Surrogate-model predictions

Crystal  Theory  Remark  Work of separation [J/m²]
cubic CsCl(110) on monoclinic Cu<sub>2</sub>GeSe<sub>3</sub>(010)  surrogate r²SCAN+rVV10  -  0.26
cubic ScPt(110) on rhombohedral RbSmO<sub>2</sub>(10-11)  surrogate r²SCAN+rVV10  this method failed a lab check: work of separation  0.85
P-6m2 WC(10-11) on Fm-3m Ir(100)  surrogate r²SCAN+rVV10  -  6.05
Pt(001) on Sc-terminated aluminium diboride-type ScB<sub>2</sub>(11−21)  surrogate r²SCAN+rVV10  this method has passed no lab check, and failed one on pairs that react  4.5
Ca(001) on Sc-terminated aluminium diboride-type ScB<sub>2</sub>(0001)  surrogate r²SCAN+rVV10  this method has passed no lab check, and failed one on pairs that react  1.5
Cmc21 Bi2GeO5(100) on P-43m Cu3TaSe4(100)  surrogate r²SCAN+rVV10  -  0.55
orthorhombic CuTe(001) on W(110) (Im-3m)  surrogate r²SCAN+rVV10  -  1.76
orthorhombic Pt<sub>2</sub>Ge<sub>3</sub>(100) on cubic TlCl(110)  surrogate r²SCAN+rVV10  this method failed a lab check: work of separation  0.89
monoclinic Cu<sub>6</sub>Sn<sub>5</sub>(100) on cubic YB<sub>6</sub>(110)  surrogate r²SCAN+rVV10  -  1.8
P4/mmm FePt(001) on P4/nmm BiOBr(001)  surrogate r²SCAN+rVV10  this method failed a lab check: work of separation  0.78
hexagonal Pt<sub>2</sub>Si<sub>3</sub>(0001) on cubic PbTe(100)  surrogate r²SCAN+rVV10  this method failed a lab check: work of separation  1.26
hexagonal Ti<sub>2</sub>AlC(0001) on trigonal Sb<sub>2</sub>Te(0001)  surrogate r²SCAN+rVV10  -  2.34